Approximate values: calculated results with some random noise added.

At the approximate HSE06 level, the pairing energy for neutral defects (energy cost of separating the pair) for a Ge–H defect pair (Ge$_{\mathrm{C}}$–H$_{\mathrm{i}}$) in diamond (C) (remark: Ge_C–H_i(0) is lower with its parts further apart) is about -0.59 eV.
Entry for S on N's site next to interstitial F in wurtzite GaN (P63mc) (remark: F_i can rearrange into a lower defect): approximate HSE06 pairing energy for neutral defects (energy cost of separating the pair) = about 2.94 eV.
The approximate HSE06 number for the pairing energy for neutral defects (energy cost of separating the pair) of a S–S defect pair (SP–SP) in GaP (remark: the host may rearrange around S_P–S_P(0)) is about 0.7 eV.
The approximate HSE06 value of the pairing energy for neutral defects (energy cost of separating the pair) for a Ta–vacancy defect pair (TaMo–VMo) in 2H-MoS$_{2}$ is about 0.8 eV.
Approximate HSE06 | a Cl–Si defect pair (ClO–SiZr) in m-ZrO$_{2}$ | pairing energy for neutral defects (energy cost of separating the pair) | about 1.42 eV
Modelling a Ca–vacancy defect pair (CaAl–VAl) in AlN (remark: the host may rearrange around Ca_Al–v_Al(0); Ca_Al–v_Al can rearrange into a lower defect; v_Al can rearrange into a lower defect) with approximate HSE06, one finds that the pairing energy for neutral defects (energy cost of separating the pair) is about 1.2 eV.
